Output of a DFT surrogate for materials that may not exist (not simulated directly).

Ti2Fe7Ga3 (P2/m); ML-DFT-r2SCAN; ΔEf -0.16 eV atom⁻¹
ZnTl2B2O5 (P-1); ML-DFT-HSE06; ΔEf -1.75 eV atom⁻¹
Sn4Zn3SrO12 (Im-3); ML-r²SCAN+U; ΔEf -1.96 eV atom⁻¹
RhPd3Bi3LaSr4 (P-6m2); ML-DFT-PBEsol; ΔEf -0.74 eV atom⁻¹